Values estimated by a neural network for materials that may not exist (not simulated directly).

## Zn₂PdSc in #6
ML-r2SCAN results
mean imaginary part of the interband dielectric function from 800 to 2500 nm: 37.6